{"compound": "Fe2InF9(10-12) slab", "space_group": "P-3m1", "system": "from the bulk band edges", "method": "ML-hybrid DFT (HSE06)", "ionization potential [eV]": 11.92}
{"compound": "HfGe2O6", "space_group": "C2/c", "system": "(100) surface, from the bulk band edges", "method": "ML-hybrid DFT (HSE06)", "ionization potential [eV]": 9.37}
{"compound": "CaB2O4(11-20) slab", "space_group": "P6_3", "system": "from the bulk band edges", "method": "ML-DFT (r2SCAN)", "ionization potential [eV]": 6.76}
{"compound": "AgFeAs2O7(100) slab", "space_group": "P-1", "system": "from the bulk band edges", "method": "ML-hybrid DFT (HSE06)", "ionization potential [eV]": 8.24}
{"compound": "Sr4Sn3O10(001) slab", "space_group": "Cmce", "system": "from the bulk band edges", "method": "ML-r2SCAN+U", "ionization potential [eV]": 6.74}
{"compound": "LiTbS2(0001) slab", "space_group": "R-3m", "system": "from the bulk band edges", "method": "ML-hybrid DFT (HSE06)", "remark": "4f levels left out", "ionization potential [eV]": 5.23}
{"compound": "Sr3Mn8Al4Ni3O26(100) slab", "space_group": "Fmm2", "system": "from the bulk band edges", "method": "ML-r2SCAN+U", "ionization potential [eV]": 5.26}
{"compound": "Na2LiAs(001) slab", "space_group": "Cmcm", "system": "from the bulk band edges", "method": "ML-hybrid DFT (HSE06)", "ionization potential [eV]": 3.09}
{"compound": "BaLa2MgO5", "space_group": "Immm", "system": "(013) surface, from the bulk band edges", "method": "ML-hybrid DFT (HSE06)", "ionization potential [eV]": 5.46}
{"compound": "KTcF5(10-1) slab", "space_group": "C2", "system": "from the bulk band edges", "method": "ML-DFT (r2SCAN)", "ionization potential [eV]": 7.06}
{"compound": "Cd3TeS2(100) slab", "space_group": "Fdd2", "system": "from the bulk band edges", "method": "ML-r2SCAN+rVV10", "ionization potential [eV]": 5.91}
{"compound": "NaCu(TeO4)F(110) slab", "space_group": "C2/c", "system": "from the bulk band edges", "method": "ML-DFT (r2SCAN)", "ionization potential [eV]": 6.95}
{"compound": "IrRuO3(001) slab", "space_group": "Pnma", "system": "from the bulk band edges", "method": "ML-hybrid DFT (HSE06)", "ionization potential [eV]": 5.85}
{"compound": "YIrTeS2(-121) slab", "space_group": "P1", "system": "from the bulk band edges", "method": "ML-hybrid DFT (HSE06)", "ionization potential [eV]": 5.29}
{"compound": "Y2WO6(100) slab", "space_group": "C2/c", "system": "from the bulk band edges", "method": "ML-hybrid DFT (HSE06)", "ionization potential [eV]": 6.85}
{"compound": "Al2Te3", "space_group": "I-42d", "system": "(001) surface, from the bulk band edges", "method": "ML-hybrid DFT (HSE06)", "ionization potential [eV]": 6.07}
{"compound": "apatite-type Ca5V3O12F(0001) slab", "system": "from the bulk band edges", "method": "ML-hybrid DFT (HSE06)", "ionization potential [eV]": 7.60}
{"compound": "ordered GeSe0.875S0.125(001) slab", "space_group": "P-1", "system": "from the bulk band edges", "method": "ML-hybrid DFT (HSE06)", "ionization potential [eV]": 5.08}
{"compound": "Hg2SiSe4(112) slab", "space_group": "I4_1/a", "system": "from the bulk band edges", "method": "ML-r2SCAN+rVV10", "ionization potential [eV]": 6.09}
{"compound": "double perovskite Ba2MgMoO6(331) slab", "system": "from the bulk band edges", "method": "ML-hybrid DFT (HSE06)", "ionization potential [eV]": 6.17}
{"compound": "TbBi2O4Cl", "space_group": "P4/mmm", "system": "(001) surface, from the bulk band edges", "method": "ML-hybrid DFT (HSE06)", "remark": "4f levels left out", "ionization potential [eV]": 7.44}
{"compound": "RbGdTe2", "space_group": "R-3m", "system": "(10-14) surface, from the bulk band edges", "method": "ML-hybrid DFT (HSE06)", "ionization potential [eV]": 4.76}
{"compound": "Mg2Al2Se5", "space_group": "P-3m1", "system": "(0001) surface, from the bulk band edges", "method": "ML-hybrid DFT (HSE06)", "ionization potential [eV]": 5.40}
{"compound": "Na3Tl3PdO8", "space_group": "R-3m", "system": "(11-26) surface, from the bulk band edges", "method": "ML-hybrid DFT (HSE06)", "ionization potential [eV]": 6.19}
{"compound": "LiSeO3·3H2O(110) slab", "space_group": "Cmcm", "system": "from the bulk band edges", "method": "ML-hybrid DFT (HSE06)", "ionization potential [eV]": 7.85}
{"compound": "Li4BeF6(11-1) slab", "space_group": "P-1", "system": "from the bulk band edges", "method": "ML-DFT (r2SCAN)", "ionization potential [eV]": 8.86}
{"compound": "Cu15AuP16N32(110) slab", "space_group": "I-4", "system": "from the bulk band edges", "method": "ML-hybrid DFT (HSE06)", "ionization potential [eV]": 6.15}
{"compound": "Mn5H12C5Se8Br10(121) slab", "space_group": "P-1", "system": "from the bulk band edges", "method": "ML-hybrid DFT (HSE06)", "ionization potential [eV]": 6.21}
{"compound": "Sr2FeO3Cl(112) slab", "space_group": "P4/nmm", "system": "from the bulk band edges", "method": "ML-hybrid DFT (HSE06)", "ionization potential [eV]": 5.03}
{"compound": "Ga7As3O18", "space_group": "P-1", "system": "(101) surface, from the bulk band edges", "method": "ML-hybrid DFT (HSE06)", "ionization potential [eV]": 9.10}
{"compound": "BeHg3Se4", "space_group": "I-42m", "system": "(001) surface, from the bulk band edges", "method": "ML-r2SCAN+rVV10", "ionization potential [eV]": 5.35}
{"compound": "ordered Hg0.5Mg0.5Se(102) slab", "space_group": "I-42d", "system": "from the bulk band edges", "method": "ML-hybrid DFT (HSE06)", "ionization potential [eV]": 6.44}